Machine-learning estimates, not calculations

{"compound": "V6Si5 (010) [Ibam]/YB2 (10-10) [P6/mmm] interface", "method": "surrogate r²SCAN+rVV10", "W_sep [J/m^2]": 4.9}
{"compound": "Hf5Te4 (100) [I4/m]/CdCN2 (11-20) [R-3m] interface", "method": "surrogate r²SCAN+rVV10", "remark": "this method failed a lab check: work of separation", "W_sep [J/m^2]": 0.7}
{"compound": "Pnma PdGe(011) on Fm-3m PaN(111)", "method": "surrogate r²SCAN+rVV10", "W_sep [J/m^2]": 3.48}
{"compound": "ZrSiSe (001) [P4/nmm]/HfN (100) [Fm-3m] interface", "method": "surrogate r²SCAN+rVV10", "W_sep [J/m^2]": 1.36}